# Output of a DFT surrogate for known or invented materials

Formula & Symmetry & System & Theory & Remark & Result \\
\hline
Zn$_{3}$Cu$_{3}$Sn$_{2}$Ge & P2$_{1}$, No. 4 & - & ML-r²SCAN & - & transverse speed of sound 2.08 km s⁻¹ \\
Ba2Ca2MgAl8 & I4/mmm & - & ML-r²SCAN & - & unscreened Drude plasma frequency ħω_p 2.92 eV \\
Rb$_{2}$PbCr$_{2}$O$_{8}$ & R-3m, No. 166 & - & ML-r²SCAN shifted to the HSE06 gap & - & Abbe number V$_{d}$ 16.0 \\
Sr$_{2}$GeTe$_{3}$O$_{10}$ & P1, No. 1 & - & ML-r²SCAN & - & mass density 5.03 g cm⁻³ \\
K$_{2}$RaP$_{4}$O$_{12}$ & I-4, No. 82 & - & ML-r²SCAN & - & largest effective e$_{31}$ of a substrate-clamped film 0.275 C m⁻² \\
CaFe2WSb(NO4)6 & P1 & - & ML-r²SCAN+U & - & energy advantage of parallel spin alignment over the best alternative arrangement -4 meV per magnetic atom \\
Li4GeW3Se12 & Pbcn & - & ML-r²SCAN+U shifted to the HSE06 gap & - & refractive index at 589 nm 3.27 \\
ordered CuIn$_{0.5}$Ga$_{0.5}$SeS & C2, No. 5 & at 300 K & ML-r²SCAN & - & lattice heat conductivity 5.8 W/m·K \\
La$_{3}$Y$_{39}$Al$_{9}$InNi$_{5}$ & C2/m, No. 12 & - & ML-r²SCAN & - & imaginary part of the dielectric constant due to interband transitions at 1 eV 37.1 \\
La$_{5}$Co$_{2}$In & I4/mcm, No. 140 & - & ML-r²SCAN & - & Weiss temperature 276 K \\
Au$_{2}$SnTe$_{2}$ & P4$_{1}$, No. 76 & - & ML-r²SCAN with spin–orbit coupling & - & E$_{g}$ (r2SCAN+SOC) 0.47 eV \\
Ba$_{6}$La$_{3}$In$_{6}$AsSe$_{21}$ & P1, No. 1 & - & ML-r²SCAN+rVV10 & - & estimated volumetric deformation potential of the energy gap 1.07 eV \\
Y2IrGa3 & P63/mmc & - & ML-r²SCAN & - & transverse speed of sound 2.87 km s⁻¹ \\
Hf$_{6}$CO$_{2}$ & P2, No. 3 & - & ML-r²SCAN & - & ρλ product along the best axis 24.3 ×10⁻¹⁶ Ω m² \\
Rb$_{3}$Ac(BO$_{3}$)$_{2}$ & P-3m1, No. 164 & - & ML-r²SCAN & - & single-crystal elastic constant C11 106 GPa \\
Mg$_{5}$Bi$_{2}$ & C2/m, No. 12 & - & ML-r²SCAN & - & worst-axis resistivity scaling figure of merit ρ$_{0}$ × λ 25.2 ×10⁻¹⁶ Ω m² \\
LuBiSe$_{4}$ & C2/c, No. 15 & - & ML-r²SCAN & - & estimated smallest direct gap including spin–orbit coupling (SOC) 0.80 eV \\
melt-quenched amorphous indium zinc silicon tin oxide (Zn/(In+Zn+Si+Sn) = 0.26, Si/(In+Zn+Si+Sn) = 0.15, Sn/(In+Zn+Si+Sn) = 0.04) & - & - & ML-r²SCAN+rVV10 & a learned potential made the glass & average cation coordination number 5.04 \\
Na$_{10}$LiAl$_{11}$O$_{22}$ & Cm, No. 8 & at 300 K & ML-r²SCAN & - & median τ$_{ph}$ (heat carriers) 7.0 ps \\
ordered CdSe$_{0.2}$S$_{0.8}$ & I-4, No. 82 & - & ML-r²SCAN+rVV10 & - & estimated volumetric deformation potential of the energy gap -2.39 eV \\
VWO5 & P212121 & - & ML-r²SCAN+U & - & energy advantage of parallel spin alignment over the best alternative arrangement 3 meV per magnetic atom \\
Ba$_{5}$CaZn$_{2}$SnF$_{18}$ & Cc, No. 9 & - & ML-r²SCAN shifted to the HSE06 gap & - & estimated blueshift of the absorption onset from the bandgap 0.106 eV \\
SrPt$_{2}$P$_{3}$ & P2$_{1}$/c, No. 14 & - & ML-r²SCAN & - & bulk-to-shear modulus ratio 2.58 \\
LiCa2Mg12Ni4AlO20 & P-1 & - & ML-r²SCAN+U and HSE06 & - & ω$_{LO}$,max 724 1/cm \\